According to ML-r²SCAN+rVV10 with HSE06 band edges, Cl on Se's site in CsTeSe3 (P21/c) (remark: further charges may be stable) has a transition level above valence band (0/-1) of 0.51 eV.
According to ML-HSE06 hybrid DFT, NaCl-type terbium nitride (remark: 4f levels left out) has an estimated band gap of 0.71 eV.
At the ML-DD-RSH-CAM level, antisite Bi on the Rb sublattice (Bi$_\text{Rb}$) in BaBiRb (P4/nmm) (remark: further charges may be stable) shows a transition level above valence band (0/-1) of 1.28 eV.
At the ML-r²SCAN+U level, InO$_{48}$V$_{16}$Zn$_{15}$ (P1) shows a bulk modulus of 149 GPa.
According to ML-r²SCAN with HSE06 band edges, WP2 on BP(001) (remark: this method failed a lab check) has an electron barrier of 1.10 eV.
At the ML-r2SCAN meta-GGA level, O$_{8}$Sn$_{3}$Zr (Cmmm) (remark: without LO-TO splitting) shows a highest zone-center phonon of 766 cm-1.
According to ML-r2SCAN meta-GGA, La3Sn10Pd18W2 (Imm2) has a bulk modulus of 127 GPa.
At the ML-r²SCAN+rVV10 level, Rh(001) on Na2O(110) (antifluorite structure) (remark: this method failed a lab check) shows a work of separation of 1.51 J/m².
According to ML-r²SCANh, Al$_{8}$As$_{7}$Sb (F-43m) has a static dielectric constant of 10.1.
According to ML-r2SCAN meta-GGA, C$_{3}$O$_{4}$Y$_{8}$Zr$_{5}$ (I4/mmm) has a shear modulus of 74 GPa.
According to ML-r²SCAN with hybrid band edges, amorphous Zr0.9Lu0.1O1.95 on Ge (remark: a learned potential made the glass; this method failed a lab check) has an electron barrier of 2.20 eV.
According to ML-r2SCAN meta-GGA, SiAu6Te2 (P4/mmm) has a bulk modulus of 70 GPa.